Estimates for ideal, clean interfaces

## Cr2O3 (0001) (R-3c) with a MgPd (110) (Pm-3m) overlayer
estimated r²SCAN+rVV10 results
remark: this method failed a lab check: work of separation
separation work: 2.5 J/m²

## interface between Na (110) and B-ended W2B (001) (CuAl2 structure)
estimated r²SCAN+rVV10 results
remark: this method has passed no lab check, and failed one on pairs that react
ideal work of separation (W_sep): 1.6 J/m²

## RbSmS2 (0001) (R-3m) with a Zr (0001) (P63/mmc) overlayer
estimated r²SCAN+rVV10 results
remark: this method failed a lab check: work of separation
separation work: 0.3 J/m²

## LaRu2 (100) (Fd-3m) with a HfTe3 (001) (P21/m) overlayer
estimated r²SCAN+rVV10 results
separation work: 1.6 J/m²

## P6/mmm LaCu2(0001) on I41/a CaWO4(001)
estimated r²SCAN+rVV10 results
remark: this method failed a lab check: work of separation
separation work: 1.1 J/m²

## TaIrTe4 (001) (Pmn21) with a LaGa2 (10-11) (P6/mmm) overlayer
estimated r²SCAN+rVV10 results
separation work: 0.8 J/m²

## BaAg5 (0001) (P6/mmm) with a PdCu3 (110) (Pm-3m) overlayer
estimated r²SCAN+rVV10 results
separation work: 2.5 J/m²

## interface between Ga (010) and Al-ended Ti2AlC (0001) (211 MAX structure)
estimated r²SCAN+rVV10 results
remark: this method has passed no lab check, and failed one on pairs that react
ideal work of separation (W_sep): 2 J/m²

## Cu2MgSiS4 (010) (Pmn21) with a Ti5Si3 (0001) (P63/mcm) overlayer
estimated r²SCAN+rVV10 results
remark: this method failed a lab check: work of separation
separation work: 1.9 J/m²

## FeCo (110) (Pm-3m) with a ScAs (100) (Fm-3m) overlayer
estimated r²SCAN+rVV10 results
separation work: 2.5 J/m²

## R-3m RbSmSe2(10-11) on Pnma Ca2SiO4(100)
estimated r²SCAN+rVV10 results
separation work: 0.8 J/m²

## ErMg (110) (Pm-3m) with a Li (100) (Im-3m) overlayer
estimated r²SCAN+rVV10 results
separation work: 1.3 J/m²

## FeAl3Si2 (001) (Pbcn) with a LaRh (001) (Cmcm) overlayer
estimated r²SCAN+rVV10 results
separation work: 3.2 J/m²

## interface between Ru (0001) and HfSi (111) (FeB structure)
estimated r²SCAN+rVV10 results
remark: this method has passed no lab check, and failed one on pairs that react
ideal work of separation (W_sep): 4.3 J/m²

## InNbO4 (110) (P2/c) with a Mo3B2 (110) (P4/mbm) overlayer
estimated r²SCAN+rVV10 results
remark: this method failed a lab check: work of separation
separation work: 2.4 J/m²

## P-3m1 HfTe2(0001) on Cmce BaB2Se6(001)
estimated r²SCAN+rVV10 results
remark: this method failed a lab check: work of separation
separation work: 0.3 J/m²

## YPt3 (111) (Pm-3m) with a Zr2InN (0001) (P63/mmc) overlayer
estimated r²SCAN+rVV10 results
separation work: 4.3 J/m²

## interface between Re (0001) and N-ended Ta2N (11−21) (ε-Fe2N structure)
estimated r²SCAN+rVV10 results
remark: this method has passed no lab check, and failed one on pairs that react
ideal work of separation (W_sep): 3.6 J/m²

## DyCl3 (001) (Cmcm) with a HgCdO2 (100) (C2/m) overlayer
estimated r²SCAN+rVV10 results
separation work: 0.3 J/m²

## Ti (10-11) (P63/mmc) with an YAg (110) (Pm-3m) overlayer
estimated r²SCAN+rVV10 results
separation work: 2.8 J/m²

## Pnma MgB4(101) on F-43m BP(100)
estimated r²SCAN+rVV10 results
separation work: 3.3 J/m²

## BiGaO3 (010) (Pcca) with a SiO2 (10-10) (P3221) overlayer
estimated r²SCAN+rVV10 results
separation work: 1.5 J/m²

## PdCu3 (110) (Pm-3m) with a Ni3Ge (110) (Pm-3m) overlayer
estimated r²SCAN+rVV10 results
separation work: 4.7 J/m²

## P63/mmc Ti3Al(10-10) on I4/mcm Ni2B(110)
estimated r²SCAN+rVV10 results
separation work: 4.7 J/m²